Sc2Zn5IO4F7 (P4/mbm, No. 127) by ML-r²SCAN => net magnetic moment μ 0.000 μB per atom